Estimates, from a fitted model

For each compound: ML-estimated relative permittivity; ML-estimated Debye temperature [K]; ML-estimated high-frequency dielectric constant
HoH8PdN4O9 is 5.4 284 2.9
Rb3Ag6SnRu3F23 is 7.6 214 2.6
Cl4NaO12Y is 6.3 280 2.7
Zn0.19Mg0.81O is 11 792 3.2
Ag2SnGe3O9 is 9 359 3.4
Sr2LaSbO6 is 18 417 3.8
CsLaTa2O7 is 53 332 4.0
CsNb3Mo2O12 is 29 386 5.0
Sr2FeSi2O7 is 9 457 2.8
Nb2Ge3PdO9 is 18 375 5.3
Sr4Sb2O7 is 11 292 3.7
Cm Ca4PrB3S10 is 11 324 4.8
Ba2Ce0.018HoNbS0.04O6 is 41 434 4.5
Er2Hf2S7 is 29 282 7.5
EuCoO3 is 20 441 7.3
BaZnOs2O6 is 24 340 11
NaSi0.92Ge0.08BO4 (P2_1/c, #14) is 5.8 660 2.5
KCaPO4 is 9 479 2.6
NdFeSbS (P4/nmm, #129) is 24 276 14
CaNa6O4 is 9 492 2.8
KZn(OH)3·3H2O is 5.8 352 2.3
Al0.5Sc0.5N is 20 774 5.8
Pna21 CaBaO2 is 22 380 3.6
GeFe4S8 (F-43m, #216) is 15 367 11